amorphous HfO2-doped PbO (18 mol% HfO2) by ML-r²SCAN (remark: a learned potential made the glass) → ε(0) 20.4
amorphous Ge22Si22Ga16Te40 by ML-r²SCAN (remark: a learned potential made the glass) → ε(0) 18.0
a-Hf0.62Bi0.38O0.72N0.72 by ML-r²SCAN (remark: a learned potential made the glass) → ε(0) 27.3
a-Si0.86Ba0.14O1.35N0.34 by ML-r²SCAN (remark: a learned potential made the glass) → ε(0) 6.58
amorphous Pb86Hf14 oxide by ML-r²SCAN (remark: a learned potential made the glass) → ε(0) 20.1
a-In2O3-TeO2 (molar ratio 43.9:56.1) by ML-r²SCAN (remark: a learned potential made the glass) → ε(0) 16.9
a-Si0.85La0.15O1.45N0.32 by ML-r²SCAN (remark: a learned potential made the glass) → ε(0) 7.45
amorphous B58Si42 oxynitride with 58% N by ML-r²SCAN (remark: a learned potential made the glass) → ε(0) 5.26
a-HfO2-SrO-Al2O3 (molar ratio 69.5:23.5:7) by ML-r²SCAN (remark: a learned potential made the glass) → ε(0) 15.8
a-In0.75Zn0.25O0.55N0.55 by ML-r²SCAN (remark: a learned potential made the glass) → ε(0) 18.4
a-Ta2O5-Al2O3-Lu2O3 (molar ratio 65:29:6) by ML-r²SCAN (remark: a learned potential made the glass) → ε(0) 14.2
a-Al0.47Zr0.2Si0.2Hf0.13O1.56N0.14 by ML-r²SCAN (remark: a learned potential made the glass) → ε(0) 11.6